Calculated results with some random noise added

approximate HSE06 predicts that C on O's site next to Sr on Hf's site in HfO2 in Pca21 (remark: C_O–Sr_Hf(+5) has rearranged away from the named sites; C_O–Sr_Hf(+5) may not be converged; the host may rearrange around C_O(+6); C_O(+6) may not be converged) has a binding energy (positive if they attract) (C_O(+6) + Sr_Hf(-1) → C_O–Sr_Hf(+5)) of 1.89 eV. approximate HSE06 gives a nearest-neighbor pair of a vacancy on the C site and a missing C atom in 4H-SiC in P63mc a position of the +2/+1 level above the VBM of 1.31 eV. approximate HSE06 gives P on Te's site next to a vacancy of Te in zinc-blende CdTe (remark: the host may rearrange around P_Te(+1)) a binding energy evaluated at the valence band's top of 0.27 eV. approximate HSE06 predicts that the F_O-N_O complex in rutile SnO2 (remark: F_O–N_O(+6) can rearrange into a lower defect; F_O–N_O(+6) may not be converged; F_O–N_O(+5) may not be converged; the host may rearrange around F_O–N_O(+5); the host may rearrange around F_O–N_O(+6)) has a thermodynamic charge transition level (+6/+5) from the valence band of 0.32 eV. approximate r2SCAN gives the -1 state of H interstitial in HfSiO4 in I41/amd (zircon-type) a hopping barrier for long-range diffusion (in all three dimensions) of 0.17 eV. approximate HSE06 gives C on N's site next to C on N's site in wurtzite GaN a transition level below conduction band (-1/-2) of 1.29 eV. approximate HSE06 predicts that a complex of carbon replacing an aluminum atom and a gallium atom occupying an aluminum site in alpha-Al2O3 (remark: C_Al–Ga_Al(-4) has rearranged away from the named sites; the host may rearrange around C_Al–Ga_Al(-4); C_Al–Ga_Al(-4) may not be converged; the host may rearrange around C_Al(-3)) has an energy lowering upon pairing, C_Al(-3) + Ga_Al(-1) → C_Al–Ga_Al(-4) of 2.72 eV. approximate HSE06 gives the O_As-H_i pair in zinc-blende GaAs in F-43m (remark: the host may rearrange around O_As(-1)) an equilibrium binding energy at the conduction band's bottom of 1.48 eV. approximate HSE06 predicts that the first-neighbour pair formed by one Ge atom in place of a host La atom and a vacant O site in hexagonal La2O3 has a -1/-3 charge-state transition energy above the VBM of 4.72 eV. approximate HSE06 predicts that the V_N defect and Zn at a site normally held by Al on neighbouring sites in wurtzite AlN has a charge-conserving binding energy for Zn_Al(-1) + v_N(0) → Zn_Al–v_N(-1) of 0.74 eV. approximate HSE06 gives the B_Mg-V_O complex in B1 MgO (remark: B_Mg–v_O can rearrange into a lower defect) a reaction energy gain for B_Mg(+1) + v_O(0) → B_Mg–v_O(+1) of 0.1 eV. approximate HSE06 predicts that Al on Si's site next to As on Si's site in low quartz (SiO2) has a binding energy (positive if they attract) (between neutral defects) of 4.17 eV.